Rough figures, taken from calculations and perturbed at random

Task: estimate the approximate HSE06 hybrid DFT result for a Ca-on-Hf substitution paired with a N-on-O substitution in monoclinic HfO2.
Answer: pair binding energy (positive if bound) for (Ca_{Hf}–N_{O})′′ from Ca_{Hf}′′ + N_{O}^{×} -0.32 eV

Task: estimate the approximate HSE06 hybrid DFT result for a N-on-C substitution paired with a N-on-C substitution in 3C-SiC.
Answer: pair binding energy (positive if bound) for (N_{C}–N_{C})^{••} from N_{C}^{•} + N_{C}^{•} -0.29 eV

Task: estimate the approximate HSE06 hybrid DFT result for Fe on Ga's site next to Si on Ga's site in β-Ga2O3 in C2/m.
Answer: pair binding energy (positive if bound) for (Fe_{Ga}–Si_{Ga})^{••} from Fe_{Ga}^{•} + Si_{Ga}^{•} -0.28 eV